These calculated values have been blurred a little, so none is exact

formula & system & method & binding energy (attraction positive) for W_Hf(+1) + H_i(+1) → W_Hf–H_i(+2) [eV] \\
\hline
monoclinic HfO2 & complex of a W atom occupying a Hf site and an extra, interstitial H atom & approximate HSE06 & -0.27 \\